# Values estimated by a neural network for materials that may not exist

ML-HSE06 predicts that Mg15MoSi16O48(010) (Cm, #8) (from the bulk band edges) has an IP of 4.13 eV. ML-r2SCAN+rVV10 gives Mg2CdMn2S5(100) (Imm2, #44) (from the bulk band edges) an IP of 5.93 eV. ML-HSE06 predicts that MnGeO4(001) (Pbcn, #60) (from the bulk band edges) has an IP of 8.89 eV. ML-HSE06 gives Ga4GeAs2Te(001) (I-42m, #121) (from the bulk band edges) an IP of 4.85 eV. ML-HSE06 predicts that the (001) surface of CaCuSiO4 (Pnma) (from the bulk band edges) has an IP of 6.86 eV. ML-HSE06 predicts that TlCoInCl6(031) (C2, #5) (from the bulk band edges) has an IP of 7.66 eV. ML-HSE06 gives BeSnAsSb(001) (I212121, #24) (from the bulk band edges) an IP of 4.85 eV. ML-r2SCAN gives GaScO3(01-12) (R32, #155) (from the bulk band edges) an IP of 6.37 eV.